At the ML-r2SCAN+rVV10 level, amorphous Si74H21C5 at 1.875 g/cm³ (remark: a learned potential made the glass) shows a Young's modulus E of 70 GPa.
At the ML-r2SCAN with HSE06 band edges level, an interstitial Li atom in GaIn7O12 (space group C2/c, no. 15) (remark: further charges may be stable) shows a trap level E_t − E_v (+1/0) of 2.6 eV.
According to ML-r2SCAN+rVV10, the Sr3GeO(010) [Pnma]/Ba2NF(10-14) [R-3m] interface (remark: this method failed a lab check) has an ideal work of separation (W_sep) of 1.0 J m⁻².
At the ML-r2SCAN+rVV10 level, glassy Hf0.7Ba0.16Al0.14O0.742N0.685 (remark: a learned potential made the glass) shows a mass density ρ_m of 8.2 g cm⁻³.
According to ML-r2SCAN+rVV10 with HSE06 band edges, the RbAlF4(001) [P4/mbm]/CuInS2(101) [I-42d] heterojunction has a valence band discontinuity ΔE_v (positive if higher in RbAlF4) of -1.8 eV.
According to ML-HSE06, Ga3BiSe6 (space group P2_1/m, no. 11) has an optical permittivity ε_opt of 9.
According to ML-r2SCAN, SnLa2O5 (space group Pnma, no. 62) has a modulus of elasticity in shear of 53 GPa.
At the ML-r2SCAN+rVV10 level, Cu as a dilute alloying solute in silver (space group C2/m, no. 12) shows an E_sol relative to the pure solute element of 0.4 eV.
According to an ML model of a calculation of effective masses (r2SCAN on HSE06's structure, without spin-orbit coupling), Be2Si3GeN4 (space group P2_1, no. 4) has an average hole effective mass of 0.6 m₀.
According to ML-r2SCAN+rVV10 with HSE06 band edges, Au(111) [Fm-3m] on a RbTbS2(10-14) [R-3m] substrate (remark: this method failed a lab check; 4f levels left out) has a Schottky barrier height for electrons of 1.3 eV.
According to ML-r2SCAN, a (11-1) slab of AlK3O3 (space group C2/m, no. 12) has an ionization potential (IP) of 3.0 eV.
According to ML-HSE06, K2CdSnPo2Se2 (space group Fmm2) has an E_f of -0.8 eV atom⁻¹.